# Output of a DFT surrogate for materials that may not exist

1. a-GeSbS (atomic ratio Ge:Sb:S = 12:14:74): ML-r2SCAN+D3 (remark: a learned potential made the glass) energy of formation (E_form) -0.1 eV/atom
2. Ti2Cu3Ga3 (Pmmm): ML-r2SCAN shear modulus 68 GPa
3. a-SbTeS (atomic ratio Sb:Te:S = 54:31:15): ML-r2SCAN+rVV10 (remark: a learned potential made the glass) mass per unit volume 5.6 g cm⁻³
4. trigonal BeF2(10-11)/chalcopyrite MgGeP2(001) heterojunction, coincidence cell 2: ML-r2SCAN+rVV10 with HSE06 band edges valence band discontinuity ΔE_v (positive if higher in BeF2) -6.4 eV